ML-DFT-r2SCAN gives YbPoO$_{3}$F (P-1, No. 2) an effective mass of a hole (m*$_{h}$) of 6.3 m_0.

ML-r²SCAN+rVV10 gives TiRb$_{2}$IBr$_{5}$ (Amm2, No. 38) an effective mass of a hole (m*$_{h}$) of 1.24 m_0.

ML-r²SCAN+U predicts that MgCuF$_{4}$ (Cmmm, No. 65) has an effective mass of a hole (m*$_{h}$) of 7.8 m_0.

ML-r²SCAN+rVV10 predicts that K3Tl3HgBr8 (P3) has an effective mass of a hole (m*$_{h}$) of 2.16 m_0.